Surrogate-model predictions

film of bcc Mo(111) on tetragonal Cu₂HgGeS₄(001) | ML-r²SCAN+rVV10 (remark: this method failed a lab check: work of separation) | separation work: 3.2 J/m2
film of orthorhombic Fe₃Al₂Si₄(001) on β-W(111) | ML-r²SCAN+rVV10 | separation work: 5.3 J/m2
film of monoclinic CoGe(110) on orthorhombic ScSi(010) | ML-r²SCAN+rVV10 | separation work: 2.8 J/m2
film of CrB-type NiB(010) on AlB2-type YSi₂(101̄1) | ML-r²SCAN+rVV10 | separation work: 2.1 J/m2
film of rock-salt LiH(100) on tetragonal Si₃Ge(210) [diamond structure (310)] | ML-r²SCAN+rVV10 | separation work: 0.8 J/m2
film of WC-type ZrTe(101̄0) on β-FeSi₂(201) | ML-r²SCAN+rVV10 (remark: this method failed a lab check: work of separation) | separation work: 0.9 J/m2
film of Heusler Co₂FeSi(100) on cubic KTaO₃(100) | ML-r²SCAN+rVV10 (remark: this method failed a lab check: work of separation) | separation work: 1.5 J/m2
Mo-terminated Mo₃Si(001)/Re(0001) interface | ML-r²SCAN+rVV10 (remark: this method has passed no lab check, and failed one on pairs that react) | ideal work of separation (W_sep): 4.5 J/m2